Surrogate-model predictions

| formula | functional | remark | work of separation [J/m²] |
|---|---|---|---|
| NbN(100) [Fm-3m] on top of HgCdO2(11-1) [C2/m] | ML-r²SCAN+rVV10 | this method failed a lab check: work of separation | 2.47 |